However they are worded, all statements below give machine-learned estimates of the named method's results, not calculations or measurements. Some random noise has been added.

For an extra Ni atom between lattice sites in the first coordination shell of an extra Pd atom between lattice sites in SiGe, ordered as zinc blende (the real alloy is random), the neutral-pair binding energy expected from ML-predicted HSE06 is 0.69 eV.
Method: ML-predicted HSE06; property: binding energy (separated minus paired, all defects neutral); structure: the O_Ge substitutional defect as a nearest neighbour of a single Mo interstitial in Ge (Fd-3m); value: 2.6 eV.
Next is germanium containing interstitial H and a substitutional Ag atom as nearest neighbours, where ML-predicted HSE06 puts the neutral-pair binding energy at 1.2 eV.
System: a cluster of two Te and two Sb substituted next to a vacancy in Si (Fd-3m); functional: ML-predicted HSE06; vacancy-dopant cluster binding energy (amount by which the neutral cluster lies below all its isolated neutral parts): 8.83 eV.
What does ML-predicted HSE06 give for the interstitial-to-cluster binding energy of the defect in germanium made by adding an extra F atom between lattice sites to the vacancy-centred Sn2V cluster (remark: all defects neutral)? 1.7 eV.
With exchange and correlation described by ML-predicted HSE06, the pair binding energy for a substitutional Au atom next to the Hf-on-Si substitution in Si (Fd-3m) (remark: all defects neutral) is 1.1 eV.
ML-predicted HSE06 pairing energy (isolated neutral defects minus neutral pair, positive if bound) for the nearest-neighbour configuration of a single Re atom replacing Ge and Al on the Ge sublattice in SiGe, ordered as zinc blende (the real alloy is random): 0.24 eV.
The binding energy of the added interstitial that ML-predicted HSE06 assigns to one Co atom in an interstitial position bound to a dopant-vacancy complex of composition Zn4V in germanium (remark: all defects neutral) is 1.1 eV.
ML-predicted HSE06 interstitial binding energy (relative to the existing neutral cluster and a distant neutral interstitial, positive if bound) for the N interstitial trapped by a vacancy with two B on neighbouring lattice sites in Si (Fd-3m): about 3.26 eV.
Estimated binding energy of the added interstitial for the complex formed when an interstitial Al atom joins a single Sn3V defect in silicon (remark: all defects neutral) (ML-predicted HSE06): about 3.57 eV.
The capture energy (drop in energy on adding one neutral interstitial to the neutral cluster) for the Ag interstitial attached to a vacancy whose nearest neighbours include four Al in germanium, according to ML-predicted HSE06, is 2.65 eV.
